| Formula | Symmetry | Functional | Absorptive part of the interband relative permittivity at 2 eV |
|---|---|---|---|
| Ca2PdS4 | I4/mmm, tetragonal | ML-DFT-r2SCAN | 5.38 |
| Ti3NTe3 | P21/m | ML-DFT-r2SCAN | 14.0 |
| Fe3NdTi4 | P4/mmm, tetragonal | ML-DFT-r2SCAN | 21.0 |
| Rh3IrPt4 | I4/mmm | ML-DFT-r2SCAN | 25.4 |
| Al5Ba2Pd3 | Ibam, orthorhombic | ML-DFT-r2SCAN | 12.2 |
| Al6Cu | R-3, rhombohedral | ML-DFT-r2SCAN | 28.5 |
| BiLa2Te | R-3m, rhombohedral | ML-r2SCAN+rVV10 | 5.58 |
| Fe2Ge8La8Ni3Y6 | Pm, monoclinic | ML-DFT-r2SCAN | 17.9 |
| Er4N2SnTe | P-6m2, hexagonal | ML-DFT-r2SCAN | 10.9 |
| PdCu4Zn3 | Immm | ML-DFT-r2SCAN | 8.5 |
| CoN4Sc3 | Immm, orthorhombic | ML-DFT-r2SCAN | 7.2 |
| AgMn2Zn3 | Pmm2, orthorhombic | ML-DFT-r2SCAN | 18.4 |
| Hf2TiRh3 | Immm | ML-DFT-r2SCAN | 21.8 |
| GaPd3Zr2 | Im-3m, cubic | ML-DFT-r2SCAN | 13.9 |
| IrLaRhY | F-43m, cubic | ML-DFT-r2SCAN | 14.5 |
| In2NOSc6 | Fm-3m, cubic | ML-DFT-r2SCAN | 21.4 |
| Nb4Zn5 | I4/mmm, tetragonal | ML-DFT-r2SCAN | 20.2 |
| ZnGeP | Cm | ML-r2SCAN+rVV10 | 4.43 |
| Sr6CrPd5 | Cmmm | ML-DFT-r2SCAN | 11.0 |
| Bi12Ti5Zn4Zr15 | Cmmm, orthorhombic | ML-DFT-r2SCAN | 19.7 |
| BaPtAsN6 | P312 | ML-DFT-r2SCAN | 1.60 |
| GeNbRh2 | Pmma, orthorhombic | ML-DFT-r2SCAN | 26.3 |
| BaHf6N9 | P2/m | ML-DFT-r2SCAN | 1.39 |
| AuTi2Zr | P4/mmm, tetragonal | ML-DFT-r2SCAN | 23.6 |
| DyMo6Se8 | P4mm, tetragonal | ML-DFT-r2SCAN | 11.6 |
| NiTi2Y | Pmmm, orthorhombic | ML-DFT-r2SCAN | 20.4 |
| Ge4Ir12NaNi5Zn3 | P-3m1, trigonal | ML-DFT-r2SCAN | 22.0 |
| CaIr2In5 | Immm | ML-DFT-r2SCAN | 17.5 |
| Ba3Pd2Mg3 | Cmcm | ML-DFT-r2SCAN | 10.1 |
| MgPt2Zn6 | C2/m, monoclinic | ML-DFT-r2SCAN | 17.8 |
| B4CaW3 | Amm2, orthorhombic | ML-DFT-r2SCAN | 20.5 |
| CeEuF6 | Imma, orthorhombic | ML-r2SCAN+U | 0.168 |